For sodium uranium indium sulfide (NaU2In10S24) (Cc, no. 9): ML-estimated average atomic volume ≈ 25.4 Å³/atom